Estimates, from a fitted model

# ML-estimated high-frequency relative permittivity; ML-estimated fundamental gap [electron volts]; ML-estimated enthalpy of formation from the elements [eV/atom]; ML-estimated highest Γ-point phonon frequency [cm⁻¹]
Si0.0982Sn0.8842Te: 37 0.33 -0.29 110
Cs0.95K0.05Br: 2.7 7.01 -2.1 86
Al0.114In0.5Ga0.006B0.38P: 10 1.68 -0.23 740
P63mc Al0.68In0.32N: 4.7 3.54 -1.1 770
Er2Cd2O5: 4.0 3.41 -2.7 610
NaAl3Ag3ClO8: 3.3 3.16 -2.0 840
In1.3Cr0.7O3: 4.4 2.55 -2.1 700
Ta2Cd2S7: 9 1.31 -0.9 410